Predictions of a model fitted to DFT for possibly hypothetical materials

When triclinic C10H8MnN6O4Se2 (P-1, triclinic) is calculated with ML-DFT-HSE06, the electronic dielectric constant is 3.3.